Estimates, from a fitted model

Columns: ML-estimated dielectric constant; ML-estimated band-gap energy [eV]; ML-estimated modulus of compression [GPa]; ML-estimated melting temperature [kelvin]
Ga0.18Sc0.82N is 39, 1.85, 205, 2389
Lu0.96Fe0.04F3 is 9, 6.08, 93, 1414
Lu0.09Ce0.91VO4 is 12, 1.87, 122, 2027
CsH3I4 is 5.2, 4.90, 7.7, 346
Mn2Na3V5Sr3O19 is 11, 2.13, 73, 1341
HoTiSbO6 is 19, 3.35, 160, 1967
HoTiTaSe6 (Pbcn) is 30, 0.27, 49.7, 1486
Sr5As3NbO15 is 11, 4.03, 70, 1657
NiTeMoO6 is 13, 2.98, 66, 1094
NbTiAlS6 is 43, 0.86, 47.1, 1348
DyInO3 (Pnma) is 15, 4.05, 168, 2327
As(SnO2)2 is 14, 2.59, 40.3, 1082
Ba3V2S8 (R-3m) is 15, 1.55, 36.0, 1484
Li3Sb0.97Ta0.03B0.059O4.089 is 11, 4.63, 89, 1514
Ca2RbIO6 is 10, 3.69, 71, 1631
Rb3N is 8, 1.06, 10.1, 573
Ba7Nb6Ge2B2O29 is 20, 3.78, 107, 1680
K3Mg3Pb2F17 is 6.2, 5.23, 41.1, 1041
Cd2Si (Fm-3m) is 22, 0.53, 63, 859
SrHf0.9Ti0.1O3 is 34, 4.82, 159, 2778
Ba2Ca3Ta4O15 is 36, 4.09, 119, 2039
CsNa1.4Rb0.6H4Cl3O2 is 6.0, 6.26, 16.2, 591
CoMoSeO6 (P21212) is 11, 2.84, 56, 962
BiZrTaO6 is 76, 3.24, 139, 1838